Estimates, from a fitted model

# ML-estimated energy gap [electron volts]; ML-estimated melting point [K]; ML-estimated Debye temperature θ_D [K]
Fe(BrO3)2 = 2.59, 590, 255
KGa3P6O20 = 6.42, 1300, 513
Na2Al2GeSe6 = 2.75, 930, 195
Sm1.6Nd0.4Zr2O7 = 4.80, 2400, 506
AgInTiS4 = 1.02, 1200, 248
ScSiTe3 = 0.86, 1200, 193
Ta2ZnS6 = 1.08, 1400, 235
Al0.6Fe0.4O = 2.37, 1900, 648
Sr1.14Eu0.86GeS4 = 2.34, 1400, 254
As6Eu4Se13 = 1.34, 950, 183
BaSi0.9C0.1N2 = 3.97, 1800, 347
K2Ge2ZnAs4 = 1.30, 950, 218
BaDyCu0.97Na0.03S3 = 2.34, 1600, 270
Ba2V2Zn0.25Mg0.75O8 = 3.23, 1500, 385
KTb0.3Tm0.7S4 = 2.41, 1300, 270
BeGeP2 = 1.83, 1600, 554